At the ML-r2SCAN with HSE06 band edges level, interstitial S in tetragonal Ca2Mg2S3O (space group P-4m2) (remark: further charges may be stable) shows an ε(+/0) − Ev of 0.67 eV.
At the ML-RPBE level, the (012) surface plane of orthorhombic V6NiRh5 (space group Immm) shows a RPBE ΔE_ads(*O) of -1.99 eV.
At the ML-r2SCAN level, gallium phosphide (100) covered by Pt3Ga shows an interfacial energy per unit area (γ_int) of 0.35 J/m².
According to ML-r2SCAN, glassy tantalum silicon yttrium oxide (Ta0.58Si0.23Y0.19O2.195) (remark: a learned potential made the glass) has a predicted energy gap including band tails of 3.84 eV.